Surrogate-model predictions

At the ML-predicted r2SCAN+rVV10 level, L12 VRh3 (111) grown on cubic RbCl (100) (remark: this method failed a lab check: work of separation) shows a separation work of 0.6 J m⁻².